Estimates for ideal, clean interfaces

{"compound": "hexagonal NbSe2(0001)/tetragonal Ba2ZnN2(101) interface", "method": "estimated r2SCAN+rVV10", "remark": "this method failed a lab check: work of separation", "ideal work of separation (W_sep) [J/m2]": 0.78}
{"compound": "hexagonal Be(10-10)/cubic Fe(110) interface", "method": "estimated r2SCAN+rVV10", "ideal work of separation (W_sep) [J/m2]": 4.62}
{"compound": "Pnma Co2Si(100) on Pnma Ca2Ge(001)", "method": "estimated r2SCAN+rVV10", "remark": "this method failed a lab check: work of separation", "ideal work of separation (W_sep) [J/m2]": 2.24}
{"compound": "cubic LaCd(100)/SiC(100) (F-43m) interface", "method": "estimated r2SCAN+rVV10", "remark": "this method failed a lab check: work of separation", "ideal work of separation (W_sep) [J/m2]": 4.31}